Machine-learning estimates, not calculations

ML-predicted r²SCAN+rVV10 gives a film of cubic PtIn<sub>2</sub>(110) on orthorhombic BeO<sub>2</sub>H<sub>2</sub>(001) (remark: this method failed a lab check: work of separation) a work of separation W<sub>sep</sub> of 0.43 J/m^2.
ML-predicted r²SCAN+rVV10 predicts that a film of hexagonal PtSb(10-10) on hexagonal YB<sub>2</sub>(11-20) has a work of separation W<sub>sep</sub> of 2.02 J/m^2.
ML-predicted r²SCAN+rVV10 gives I4/mmm HfH2(112) on I4/mcm Fe2B(101) a work of separation W<sub>sep</sub> of 3.44 J/m^2.
ML-predicted r²SCAN+rVV10 gives Pm-3n Nb3Au(110) on Fdd2 Au2O3(010) (remark: this method failed a lab check: work of separation) a work of separation W<sub>sep</sub> of 6.31 J/m^2.
ML-predicted r²SCAN+rVV10 gives a film of cubic CsHgF<sub>3</sub>(100) on tetragonal SnO<sub>2</sub>(100) a work of separation W<sub>sep</sub> of 1.18 J/m^2.
ML-predicted r²SCAN+rVV10 gives a film of cubic Co(110) on tetragonal Ti<sub>3</sub>Ge(110) a work of separation W<sub>sep</sub> of 4.16 J/m^2.
ML-predicted r²SCAN+rVV10 gives P4/nmm ZrS(001) on Pm-3m LuMg(110) a work of separation W<sub>sep</sub> of 1.58 J/m^2.
ML-predicted r²SCAN+rVV10 predicts that a film of orthorhombic YGe<sub>3</sub>(010) on tetragonal In<sub>2</sub>S<sub>3</sub>(001) (remark: this method failed a lab check: work of separation) has a work of separation W<sub>sep</sub> of 2.13 J/m^2.
ML-predicted r²SCAN+rVV10 gives a film of hexagonal Ti<sub>2</sub>GaN(0001) on trigonal Mg<sub>4</sub>Nb<sub>2</sub>O<sub>9</sub>(0001) (remark: this method failed a lab check: work of separation) a work of separation W<sub>sep</sub> of 3.04 J/m^2.
ML-predicted r²SCAN+rVV10 predicts that C2/m Pt3Si(11-1) on P-3m1 BaMg2Sb2(0001) (remark: this method failed a lab check: work of separation) has a work of separation W<sub>sep</sub> of 1.92 J/m^2.
ML-predicted r²SCAN+rVV10 gives a film of cubic TiN(100) on cubic OsSi(100) (remark: this method failed a lab check: work of separation) a work of separation W<sub>sep</sub> of 2.75 J/m^2.
ML-predicted r²SCAN+rVV10 predicts that a film of cubic PdCu<sub>3</sub>(100) on trigonal CaMg<sub>2</sub>As<sub>2</sub>(0001) (remark: this method failed a lab check: work of separation) has a work of separation W<sub>sep</sub> of 1.75 J/m^2.
ML-predicted r²SCAN+rVV10 gives Fm-3m K2PtCl6(110) on R-3m NaHoS2(0001) a work of separation W<sub>sep</sub> of 0.29 J/m^2.
ML-predicted r²SCAN+rVV10 predicts that Pm-3m MgAu(100) on Pnnm RuSb2(110) (remark: this method failed a lab check: work of separation) has a work of separation W<sub>sep</sub> of 1.48 J/m^2.
ML-predicted r²SCAN+rVV10 predicts that Fm-3m Rh2P(111) on P42/mnm MnF2(110) (remark: this method failed a lab check: work of separation) has a work of separation W<sub>sep</sub> of 0.65 J/m^2.
ML-predicted r²SCAN+rVV10 predicts that a film of tetragonal V<sub>5</sub>Si<sub>3</sub>(100) on cubic Ca<sub>3</sub>BiN(100) (remark: this method failed a lab check: work of separation) has a work of separation W<sub>sep</sub> of 2.57 J/m^2.
ML-predicted r²SCAN+rVV10 gives a film of cubic ZrW<sub>2</sub>(110) on orthorhombic ScGe<sub>2</sub>(021) a work of separation W<sub>sep</sub> of 4.05 J/m^2.
ML-predicted r²SCAN+rVV10 gives a film of cubic CoGa(110) on tetragonal TaNi<sub>2</sub>(001) a work of separation W<sub>sep</sub> of 3.92 J/m^2.
ML-predicted r²SCAN+rVV10 gives the SrSnO<sub>3</sub>(001)/CoAl(110) interface (remark: this method failed a lab check: a work of adhesion's change between two substrates) a work of separation W<sub>sep</sub> of 2.42 J/m^2.
ML-predicted r²SCAN+rVV10 predicts that the LaGaO<sub>3</sub>(010)/Pb(111) interface (remark: this method failed a lab check: a work of adhesion's change between two substrates) has a work of separation W<sub>sep</sub> of 1.25 J/m^2.
ML-predicted r²SCAN+rVV10 predicts that a film of cubic TaC(100) on cubic PbSe(100) (remark: this method failed a lab check: work of separation) has a work of separation W<sub>sep</sub> of 1.08 J/m^2.
ML-predicted r²SCAN+rVV10 gives I-42d CuAlTe2(001) on R-3c Ga2O3(0001) a work of separation W<sub>sep</sub> of 0.37 J/m^2.
ML-predicted r²SCAN+rVV10 predicts that Fm-3m Pd(110) on Fm-3m NbN(100) has a work of separation W<sub>sep</sub> of 2.79 J/m^2.
ML-predicted r²SCAN+rVV10 gives a film of cubic YNi<sub>2</sub>(110) on cubic K<sub>2</sub>Te(111) (remark: this method failed a lab check: work of separation) a work of separation W<sub>sep</sub> of 0.71 J/m^2.